# Approximate values from a learned model for possibly hypothetical materials (not first-principles results)

Task: estimate the ML model of a dielectric-dependent hybrid + SOC result for the SrSn0.25Ti0.75O3/LaAl0.5Lu0.5O3 heterojunction, pseudomorphic on SrGdO3(001) (remark: this method failed a lab check).
Answer: CBO (LaAl0.5Lu0.5O3 relative to SrSn0.25Ti0.75O3) 3.02 eV

Q: What does ML-r2SCAN give for CaRu4P12 (space group Im-3) (remark: without LO-TO splitting)?
A: The highest Γ-point phonon frequency is 433 cm⁻¹.

Task: estimate the ML-r2SCAN+rVV10 result for P4/nmm ZrSiS(001) on P4/mmm CoPt(001) (remark: this method failed a lab check).
Answer: interface separation energy 2.10 J m⁻²

Q: What does ML-r2SCAN give for amorphous zirconium lanthanum aluminum oxide (La/(Zr+La+Al) = 0.32, Al/(Zr+La+Al) = 0.3) (remark: a learned potential made the glass)?
A: The low-frequency dielectric constant is 20.0.